Within ML-r²SCAN, crystalline NbPt/amorphous ZrO2 (remark: a learned potential made the glass; this method failed a lab check) is found to have an EWF of 4.08 eV.
Within ML-r2SCAN+rVV10 with HSE06 band edges, monolayer HfS2 on Pb(111) (remark: this method failed a lab check) is found to have an n-type Schottky barrier height of 0.25 eV.
Within ML-HSE06, triclinic O3PtSi (P-1) is found to have an ε_inf of 3.76.
Within ML-r²SCAN, orthorhombic Cr6Ge6Ho (Amm2) is found to have a formation energy per atom of -0.19 eV per atom.
Within ML-r2SCAN+rVV10, cubic Ta(110) on AgLaO2(0001) [R-3m] (remark: this method failed a lab check) is found to have a work of interfacial separation of 2.95 J m-2.
rhombohedral PdSc7Si2Sn2Zn2 (R3m) was studied in ML-r²SCAN, where its estimated E_g equals 0.00 eV.
LiZn2AlTe4 (I-42m) was studied in ML-r²SCAN (remark: without LO-TO splitting), where its highest phonon wavenumber at q = 0 (without LO–TO splitting) equals 366 1/cm.
Within ML-r²SCAN, triclinic ordered Hf0.75Zr0.25Mn2 (P1) is found to have a Drude plasma frequency of 1.60 eV.
Within ML-r²SCAN, the (102) surface of AgCu2SbS4 (I-42m) is found to have a surface formation energy of 0.33 J m-2.
Within ML-r2SCAN with HSE06's shift, amorphous 81.6HfO2·12.2ZrO2·4.1TiO2·2Al2O3 (remark: a learned potential made the glass; this method failed a lab check) is found to have an estimated optical band gap E_g from the Tauc plot of 4.72 eV.
the InTaO4(010)–Na(110) interface was studied in ML-r2SCAN+rVV10 with HSE06 band edges, where its n-type Schottky barrier height equals 1.27 eV.
orthorhombic perovskite NdO3Sc (0 0 1) was studied in ML-r²SCAN (remark: 4f levels left out), where its ionization potential equals 5.96 eV.